Surrogate-model predictions

* Fm-3m ThGe(100) on Pm-3m HoMg(100): ML-estimated r²SCAN+rVV10 ideal work of separation (W_sep) 2.07 J/m²
* Na(110) (Im3̄m)/FePt(101) (P4/mmm) stack: ML-estimated r²SCAN+rVV10 ideal work of separation (W_sep) 1.59 J/m²
* P-3m1 SnSe2(0001) on P-6m2 InSe(0001): ML-estimated r²SCAN+rVV10 ideal work of separation (W_sep) 0.27 J/m²
* RuSi(100) (P2₁3)/SnO₂(100) (P4₂/mnm) stack: ML-estimated r²SCAN+rVV10 ideal work of separation (W_sep) 1.98 J/m²